Estimated by a model fitted to DFT

With ML-predicted HSE, we obtain for the lanthanum-vacancy pair (LaSi–VC) in 4H-SiC (remark: shallow levels aren't counted) a (2−/−) charge transition level above the VBM of 2.96 eV.
With ML-HSE, we obtain for a nitrogen vacancy defect complexed with an interstitial vanadium atom in beta-Si$_3$N$_4$ in P6$_3$/m, hexagonal (remark: shallow levels aren't counted) a (2−/−) charge transition level above the VBM of 4.8 eV.
Calculations on Ag on Ge's site next to Ag on Ge's site in α-quartz GeO2 in P3121 with estimated HSE yield an association energy (positive = bound) for (Ag$_{\mathrm{Ge}}$–Ag$_{\mathrm{Ge}}$)′′′′′ formed from Ag$_{\mathrm{Ge}}$′′′ + Ag$_{\mathrm{Ge}}$′′ of -1.88 eV.
Calculations on the chlorine-zinc pair (ClO–ZnLa) in rhombohedral perovskite AlLaO$_3$ with surrogate HSE yield an association energy (positive = bound) for (Cl$_{\mathrm{O}}$–Zn$_{\mathrm{La}}$)′′ formed from Cl$_{\mathrm{O}}^{•}$ + Zn$_{\mathrm{La}}$′′′ of 1.29 eV.